Surrogate-model predictions

Pm-3m HoHg(100) on I41/a CaMoO4(001) | ML-r²SCAN+rVV10 (remark: this method failed a lab check: work of separation) | W$_{sep}$: 2.8 J m-2
V (110)/HfN (001) (rock salt type) stack | ML-r²SCAN+rVV10 (remark: this method has passed no lab check, and failed one on pairs that react) | W$_{sep}$: 3.6 J m-2
CuCrO$_2$ (1$\bar{1}$02) [R$\bar{3}$m]/Ba$_3$TiS$_5$ (001) [I4/mcm] interface | ML-r²SCAN+rVV10 | W$_{sep}$: 1 J m-2
Pt$_3$Sn (111)/Ta$_2$Si (101) (CuAl2 type) stack | ML-r²SCAN+rVV10 (remark: this method has passed no lab check, and failed one on pairs that react) | W$_{sep}$: 4 J m-2
YOF (0001) [R$\bar{3}$m]/Na$_2$S (110) [Fm$\bar{3}$m] interface | ML-r²SCAN+rVV10 | W$_{sep}$: 0.4 J m-2
NbO (100) [Pm$\bar{3}$m]/SrN$_6$ (001) [Fddd] interface | ML-r²SCAN+rVV10 (remark: this method failed a lab check: work of separation) | W$_{sep}$: 1.7 J m-2
VTc(100) [Pm-3m]/potassium tetrachloroplatinate (001) [P4/mmm] junction | ML-r²SCAN+rVV10 (remark: this method failed a lab check: work of separation) | W$_{sep}$: 2.3 J m-2
Sc(0001) on Ta2O5(111) (B-type pentoxide structure) | ML-r²SCAN+rVV10 (remark: this method failed a lab check: a work of adhesion's change between two substrates) | W$_{sep}$: 2.6 J m-2
P4/mmm PdHg(110) on Fm-3m CaF2(111) | ML-r²SCAN+rVV10 (remark: this method failed a lab check: work of separation) | W$_{sep}$: 0.3 J m-2
FePd (101) [P4/mmm]/ZrGe (010) [Pnma] interface | ML-r²SCAN+rVV10 | W$_{sep}$: 3 J m-2
Pmmn Cu3Al(001) on C2/m MgV2O6(001) | ML-r²SCAN+rVV10 (remark: this method failed a lab check: work of separation) | W$_{sep}$: 1 J m-2
CsS (011) [Immm]/MgCN$_2$ (01$\bar{1}$2) [R$\bar{3}$m] interface | ML-r²SCAN+rVV10 | W$_{sep}$: 0.3 J m-2
PtCoO$_2$ (01$\bar{1}$2) [R$\bar{3}$m]/YAg (110) [Pm$\bar{3}$m] interface | ML-r²SCAN+rVV10 | W$_{sep}$: 3.3 J m-2
TiN (100) [Fm$\bar{3}$m]/Zr$_3$Si (100) [P4$_2$/n] interface | ML-r²SCAN+rVV10 | W$_{sep}$: 2.4 J m-2
I4/mmm In(001) on Pm-3m VTc(110) | ML-r²SCAN+rVV10 | W$_{sep}$: 2.9 J m-2
NiB (010) [Cmcm]/TiO (201) [C2/m] interface | ML-r²SCAN+rVV10 | W$_{sep}$: 2.6 J m-2